Predictions of a model fitted to DFT for known or invented materials (not first-principles results):

A neutral vacancy on the Pt sublattice in Pt₂NdGe₂ (space group #139) (Pt-rich conditions) was studied in ML-r2SCAN, where its defect formation energy equals 0.91 eV.

Sn₂CoSc₃O₆ (space group #12) was studied in ML-r2SCAN+rVV10, where its enthalpy of formation equals -2.62 eV per atom.

Within ML-r2SCAN, Pt₄La₃Ge₄ (space group #164) is found to have an electron-phonon resistivity at 300 K of 68 micro-ohm cm.

The (001) facet of AgPd₂Co (space group #123) was studied in ML-PBEsol, where its WF equals 4.47 eV.

Within ML-r2SCAN, the (B_N + N_B) defect complex in Al₈B₃N₄ (space group #166) (charge: 0) is found to have an E_f (close antisite pair) of -0.06 eV.

ScRh3 on AlN(000-1) was studied in ML-r2SCAN with HSE06 band edges (remark: this method failed a lab check), where its Schottky barrier to the conduction band equals 1.58 eV.

Within ML-HSE06, InAuPd₃ (space group #75) is found to have a predicted E_gap of 0.00 eV.

Within ML-r2SCAN, the (0001) facet of Al₄Co₂Mn (space group #166) is found to have a WF of 4.17 eV.

the interface of MgTe₀.₈₁₂₅S₀.₁₈₇₅ with MgTe₀.₉₃₇₅Se₀.₀₆₂₅ on a (001) Zn₀.₆₂₅Cd₀.₃₇₅Te substrate was studied in ML-HSE06 + spin-orbit coupling (remark: this method failed a lab check), where its conduction band offset of MgSe₀.₀₆₂₅Te₀.₉₃₇₅ with respect to MgS₀.₁₈₇₅Te₀.₈₁₂₅ equals 0.17 eV.

The (010) facet of SrZnNiP₂O₈ (space group #2) (from the bulk band edges) was studied in ML-HSE06, where its IP equals 7.99 eV.

the interface of PbSnO₃ with KNbO₃ on a (001) AgSbO₃ substrate was studied in an ML model of a dielectric-dependent hybrid + spin-orbit coupling (remark: this method failed a lab check), where its valence band offset of PbSnO₃ with respect to KNbO₃ equals 0.58 eV.

Within an ML model of a dielectric-dependent hybrid + spin-orbit coupling, KSbO3/AgTa0.5Nb0.5O3 on SrTiO3(001) (remark: this method failed a lab check) is found to have a valence band offset of KSbO₃ with respect to AgTa₀.₅Nb₀.₅O₃ of -1.15 eV.

Within ML-r2SCAN, Sc5Si3 on Si(110), with segregated Ag is found to have an interface energy of 0.69 J/m2.

Within ML-r2SCAN, PtPd₂Ge₄ (space group #12) is found to have a G of 50 GPa.

Within ML-r2SCAN, the (011̄) facet of BiMn₂Na₂B₁₅Se₁₉ (space group #1) (from the bulk band edges) is found to have an IP of 5.17 eV.

LaPd₅ in contact with Si (111) was studied in ML-r2SCAN with HSE06 band edges (remark: this method failed a lab check), where its Schottky barrier to the conduction band equals 0.61 eV.